Machine-learning estimates, not calculations

monoclinic hafnium(IV) oxide, $\mathrm{F_{i}}$–$\mathrm{B_{Hf}}$ by ML-predicted HSE06 -> E$_b$ (> 0 is attractive) for $\mathrm{B_{Hf}}$′′ + $\mathrm{F_{i}}$′ ⇌ ($\mathrm{B_{Hf}}$-$\mathrm{F_{i}}$)′′′ 0.15 eV
4H-SiC (space group P63mc), P on Si's site next to a vacancy of Si by surrogate HSE06 -> E$_b$ (> 0 is attractive) for $\mathrm{P_{Si}}^{•}$ + $\mathrm{v_{Si}}$′′′′ ⇌ ($\mathrm{P_{Si}}$-$\mathrm{v_{Si}}$)′′′ 1.92 eV
monoclinic zirconium(IV) oxide, $\mathrm{Cr_{i}}$–$\mathrm{N_{O}}$ by ML-estimated HSE06 (remark: shallow levels aren't counted) -> (−/2−) thermodynamic transition level above the valence band edge 5.07 eV
wurtzite gallium mononitride (space group P6$_3$mc), $\mathrm{K_{i}}$–$\mathrm{Cd_{Ga}}$ by ML-HSE06 -> E$_b$ (> 0 is attractive) for n-type limit, E$_F$ = E$_c$ 0.64 eV